{"formula": "MgSc2ZrTe6", "sg": "P-31m", "xc": "ML-r2SCAN", "predicted E_gap [eV]": 0.47}
{"formula": "Fm-3m LiF(100) on Cmce LaOS(201)", "xc": "ML-r²SCAN+rVV10 with HSE06 band edges", "VBO (LiF relative to LaOS) [eV]": -5.31}
{"formula": "MoCr2C3", "sg": "Pbca", "xc": "ML-r2SCAN", "incompressibility [GPa]": 287}
{"formula": "I41/amd ThSiO4(110) on P3221 SiO2(10-10)", "xc": "ML-r²SCAN+rVV10 with HSE06 band edges", "VBO (ThSiO4 relative to SiO2) [eV]": 0.38}
{"formula": "LaLu3Np4O16", "sg": "P-4m2", "case": "(112) surface", "xc": "ML-r2SCAN", "ionization potential (IP) [eV]": 5.05}
{"formula": "Ba2CuTe3", "sg": "Cmcm", "xc": "ML-r2SCAN", "modulus of rigidity [GPa]": 12.1}
{"formula": "melt-quenched amorphous 78.9SnO2–14.3Ga2O3–6.9ZrO2 (mol%)", "xc": "ML-r²SCAN+rVV10", "remark": "a learned potential made the glass", "mass density [g/cm^3]": 6.27}
{"formula": "AuCrF6", "sg": "R-3", "xc": "ML-r2SCAN", "predicted E_gap [eV]": 0.83}
{"formula": "amorphous Al48Si36Y16 oxide", "xc": "an ML model of a learned potential", "mass density [g/cm^3]": 3.03}
{"formula": "Ba6Ni6Sn16Pd3Au18", "sg": "P6_3/mmc", "xc": "ML-r2SCAN", "predicted E_gap [eV]": 0.00}
{"formula": "K3Co4Cu2Ag9", "sg": "P6/mmm", "case": "(21-31) surface", "xc": "ML-r2SCAN", "workfunction [eV]": 3.32}
{"formula": "amorphous Al2O3 covered by Ni3Zn, interfacial oxygen 2 nm⁻²", "xc": "ML-r2SCAN", "remark": "a learned potential made the glass", "work of separation W_sep without relaxation [J m⁻²]": 1.78}